Calculated results with some random noise added

silicon, substitutional Ga on the Si sublattice next to a Ni atom at an interstitial site / approximate HSE06 / binding energy associated with Ga_Si(-1) + Ni_i(0) + h⁺ → Ga_Si–Ni_i(0): 1.04 eV
monoclinic HfO2, Sn atom occupying a Hf site beside Ba replacing a Hf atom / approximate HSE06 (remark: the host may rearrange around Ba_Hf–Sn_Hf(+1); a lower state of Ba_Hf–Sn_Hf(+1) may be missing; the host may rearrange around Ba_Hf(+1); a lower state of Ba_Hf(+1) may be missing) / fixed-charge binding energy (q = +1): 0.69 eV